- LaAl3C3 (space group P63/mmc): ML-r²SCAN effective mass of electrons along the crystallographic c axis 0.5 m0
- Nb$_{2}$Ba$_{4}$S$_{9}$ (space group No. 164): ML-r²SCAN effective mass of electrons along the crystallographic c axis 1.2 m0
- Zn$_{3}$TeO$_{6}$ (space group No. 148): ML-r²SCAN effective mass of electrons along the crystallographic c axis 0.27 m0
- AlGaCs$_{2}$S$_{4}$ (space group No. 82): ML-r²SCAN effective mass of electrons along the crystallographic c axis 0.5 m0
- Fr$_{6}$SF$_{4}$ (space group No. 63): ML-r2SCAN+rVV10 effective mass of electrons along the crystallographic c axis 0.4 m0
- Sc$_{6}$TeSe$_{12}$ (space group No. 148): ML-r²SCAN effective mass of electrons along the crystallographic c axis 0.9 m0
- Sn$_{2}$Fe$_{4}$OF$_{11}$ (space group No. 15): ML-r2SCAN+U+rVV10 effective mass of electrons along the crystallographic c axis 5 m0
- SrBaPoO (space group No. 186): ML-r2SCAN+rVV10 effective mass of electrons along the crystallographic c axis 0.6 m0